crystal & symmetry & theory & bulk modulus K [GPa] \\
\hline
BaInBi2 & P4/mmm & ML-r2SCAN+rVV10 & 39.1 \\